# A fitted model's guesses for known or invented materials (not calculations)

ML-r2SCAN gives the (100) surface of La4Ti3O12 (space group P21/c) a surface energy of 0.99 J/m2.